Estimates, from a fitted model

For each compound: ML-estimated band gap energy [eV]; ML-estimated highest phonon frequency ω_max [cm⁻¹]; ML-estimated volume per atom [Å³]; ML-estimated compression modulus [GPa]
Ge2CN4 = 3.94 2040 14.23 69
Nd2O2.92Pt0.08 = 4.34 528 15.98 140
TlIn5Si3Sb12Se28 = 1.25 355 26.9 32
Y0.9Sc0.1TlSe2 = 1.42 202 28.1 42
Br5Pb2Tl = 3.26 138 31.2 19
AgHg3InTe5 = 0.37 164 31.9 38
HgTaN2 = 1.31 750 14.01 150
In0.85Ga0.15As0.32Sb0.68 [F-43m] = 0.22 224 31.2 54